Surrogate-model predictions

| Compound | Theory | Remark | Result |
|---|---|---|---|
| cubic ScAl₃(111) on orthorhombic Ca₂SnO₄(010) | ML-estimated r²SCAN+rVV10 | this method failed a lab check: work of separation | separation work 2.87 J/m2 |
| V(110) bonded to rhombohedral trifluoride-type AlF₃(101̄0) | ML-estimated r²SCAN+rVV10 | this method failed a lab check: a work of adhesion's change between two substrates | ideal work of separation (W_sep) 1.41 J/m2 |
| fcc Cu(111) on rhombohedral Bi(011̄2) | ML-estimated r²SCAN+rVV10 | - | separation work 1.74 J/m2 |
| cubic ScPt(111) on rhombohedral Ba₂NF(101̄4) | ML-estimated r²SCAN+rVV10 | this method failed a lab check: work of separation | separation work 1.61 J/m2 |
| rhombohedral Y₂C(0001) on B2 HoHg(111) | ML-estimated r²SCAN+rVV10 | - | separation work 2.17 J/m2 |
| B2 PrHg(110) on hexagonal CuScO₂(101̄0) | ML-estimated r²SCAN+rVV10 | this method failed a lab check: work of separation | separation work 1.22 J/m2 |
| rhombohedral PdCoO₂(0001) on hexagonal SrCuAs(0001) | ML-estimated r²SCAN+rVV10 | this method failed a lab check: work of separation | separation work 2.61 J/m2 |
| trigonal CaZn₂P₂(0001) on trigonal Nd₂O₂Se(0001) | ML-estimated r²SCAN+rVV10 | - | separation work 1.55 J/m2 |